Estimates, from a fitted model

Table. ML-estimated thermal conductivity [W/(cm K)].
Ga2Rh | 0.219
Zn2YPO6 | 0.0260
OV2 | 0.237
scandium digermanate (Sc2Ge2O7) | 0.072
Hf3Mg4Se10 | 0.0158
Li0.8H0.2Ge2N3 | 0.146
CaAlLa3O7 | 0.0194
YTaP2O7 | 0.0299
Sc1.3Yb0.7Si2O7 | 0.051
NaGd(WO4)2 | 0.0293
copper monofluoride (CuF) | 0.0226
NaScTi2O6 | 0.0277
Li2ZrMoO6 | 0.0314
YTeF | 0.0349
Ca5Ga2Sb6 | 0.0138
K2CsAs | 0.0063
CsNa5Te3 | 0.0121
Cd4In2Zr3Te3Se10 | 0.0067
GdInS3 | 0.0114
Cu2BiNO6 [Pnma] | 0.0145
strontium trisulfide (SrS3) | 0.0180
YFeS3 | 0.0193
magnesium indium telluride (MgIn2Te4) | 0.0136
Ba3In2As4 [Pnnm] | 0.0106
Tl3CsTe2 | 0.00414
NdSbSe2O [P4/nmm] | 0.0152
DySbO4 | 0.056
S4ZnFe | 0.0328
KAg3S2 | 0.00470
GdLaO3 | 0.0212
In2Mo5O18 | 0.0261
RbYTi2O6 | 0.0237